Surrogate-model predictions

{"compound": "P63/mcm Zr5Al3C(10-10) on P4/nmm LaOBr(001)", "method": "ML-estimated r2SCAN+rVV10", "remark": "this method failed a lab check: work of separation", "ideal work of separation [J m⁻²]": 0.44}
{"compound": "Pm3̄m YZn (100)/R3̄c Ti₂O₃ (0001) stack", "method": "ML-estimated r2SCAN+rVV10", "ideal work of separation [J m⁻²]": 2.41}
{"compound": "P6₃/mmc MnTe (101̄2)/P3̄m1 Pr₂O₂S (011̄1) stack", "method": "ML-estimated r2SCAN+rVV10", "ideal work of separation [J m⁻²]": 0.59}
{"compound": "Pb (111)/YTaO₄ (1̄11) (M′-fergusonite type)", "method": "ML-estimated r2SCAN+rVV10", "remark": "this method failed a lab check: a work of adhesion's change between two substrates", "ideal work of separation [J m⁻²]": 0.39}
{"compound": "Pm-3m ZrIr3(100) on P-6m2 MoC(10-11)", "method": "ML-estimated r2SCAN+rVV10", "ideal work of separation [J m⁻²]": 4.91}
{"compound": "Sc (0001)/La₂O₃ (0001) (A-type sesquioxide type)", "method": "ML-estimated r2SCAN+rVV10", "remark": "this method failed a lab check: a work of adhesion's change between two substrates", "ideal work of separation [J m⁻²]": 1.8}
{"compound": "P4/nmm ZrS(001) on Pm-3m YbIn(100)", "method": "ML-estimated r2SCAN+rVV10", "ideal work of separation [J m⁻²]": 1.42}
{"compound": "Fd3̄m Ti₂C (100)/Pm3̄m RbCaF₃ (100) stack", "method": "ML-estimated r2SCAN+rVV10", "remark": "this method failed a lab check: work of separation", "ideal work of separation [J m⁻²]": 1.37}
{"compound": "Pnnm Ti₂Se (010)/F4̄3m BAs (111)A stack", "method": "ML-estimated r2SCAN+rVV10", "remark": "this method failed a lab check: work of separation", "ideal work of separation [J m⁻²]": 3.07}
{"compound": "P6₃/mmc CrSb (0001)/P6/mmm YCu₅ (101̄0) stack", "method": "ML-estimated r2SCAN+rVV10", "ideal work of separation [J m⁻²]": 2.32}
{"compound": "Pnma Co₂Si (001)/R3̄m LiCoO₂ (0001) stack", "method": "ML-estimated r2SCAN+rVV10", "remark": "this method failed a lab check: work of separation", "ideal work of separation [J m⁻²]": 0.94}
{"compound": "P6/mmm HfB2(10-11) on Pmmn Ag3Sn(001)", "method": "ML-estimated r2SCAN+rVV10", "ideal work of separation [J m⁻²]": 2.11}
{"compound": "I4/mcm W₅Si₃ (100)/P6₃/mmc Ru (101̄1) stack", "method": "ML-estimated r2SCAN+rVV10", "ideal work of separation [J m⁻²]": 3.81}
{"compound": "C2/m NbSb2(20-1) on Pm-3m TiRe(110)", "method": "ML-estimated r2SCAN+rVV10", "ideal work of separation [J m⁻²]": 3.25}
{"compound": "Cmcm YGe (010)/I4/mmm Pt₂Si (101) stack", "method": "ML-estimated r2SCAN+rVV10", "ideal work of separation [J m⁻²]": 2.64}
{"compound": "I4/mcm Co2B(101) on I-42d ZnGeP2(110)", "method": "ML-estimated r2SCAN+rVV10", "remark": "this method failed a lab check: work of separation", "ideal work of separation [J m⁻²]": 2.6}